Estimates, from a fitted model

# ML-estimated enthalpy of formation ΔH_f [eV/atom]; ML-estimated volume per atom [Å³]
TaTe (No. 123) | -0.31 24
Ba2TiSe4 | -1.9 31
Fe0.63Zn0.37O | -1.6 10.6
BiS0.62Te0.38I | -0.34 33
DyRhAl3 | -0.8 17.6
KPO2Cl2 | -2.1 21
Mg2Os | -0.03 17.7
SnBi4Se7S | -0.34 27
BaAgS | -1.4 27
Pr5B3 (No. 193) | -0.26 23
KCuS | -0.9 23
RbBaF3 | -3.6 22
Fe16O7 | -0.73 11.0
CsBe3F7 | -3.5 14.6
In12Ga2Sn3Se24 | -0.61 28
Se2O5F2 | -0.9 15.1
EuRu2 | -0.13 18.4
O8Si3Zn2 | -2.7 9.8
CoTa6O13 | -2.8 11.6
LuOF (No. 14) | -4.2 12.8
Y2Te4O11 | -2.0 14.7
Li17I3Br6O16 | -1.6 14.3
Rb2SnS2 | -1.1 33
K2BaW2O8 | -2.5 17.1
TiAl0.37Ni1.63 | -0.46 13.1
LaAgSe2 | -1.5 26
Sr2ScO3Br | -3.3 17.5
Si3Rh | -0.15 14.5
AuI3 | -0.06 38
La2Br3N | -2.2 27
TbCr4Ge8 | -0.24 15.7
P-6 NdAgF4 | -3.2 14.4